ML-DFT (r2SCAN) gives crystalline W3ZrC4 on top of a-ZrO2 (remark: a learned potential made the glass; this method failed a lab check) an effective workfunction Φ_eff of 4.00 eV. ML-DFT (r2SCAN) gives W3Os on top of a-HfO2, with 2 interfacial O atoms per nm² (remark: a learned potential made the glass; this method failed a lab check) an effective workfunction Φ_eff of 4.20 eV. ML-DFT (r2SCAN) predicts that crystalline Zr3TaC4 on top of a-Al2O3 (remark: a learned potential made the glass; this method failed a lab check) has an effective workfunction Φ_eff of 4.02 eV. ML-DFT (r2SCAN) gives LaSr on top of a-HfSiO4 (remark: a learned potential made the glass; this method failed a lab check) an effective workfunction Φ_eff of 3.62 eV. ML-DFT (r2SCAN) gives largely disordered CaPt on top of a-HfO2 (remark: a learned potential made the glass; this method failed a lab check) an effective workfunction Φ_eff of 3.49 eV. ML-DFT (r2SCAN) predicts that largely disordered Ca3Mo on amorphous ZrO2 (remark: a learned potential made the glass; this method failed a lab check) has an effective workfunction Φ_eff of 3.48 eV. ML-DFT (r2SCAN) gives crystalline Ti3Ta on top of a-Al2O3, with 2 interfacial O atoms per nm² (remark: a learned potential made the glass; this method failed a lab check) an effective workfunction Φ_eff of 3.77 eV. ML-DFT (r2SCAN) gives RhHf on amorphous Al2O3 (remark: a learned potential made the glass; this method failed a lab check) an effective workfunction Φ_eff of 3.90 eV.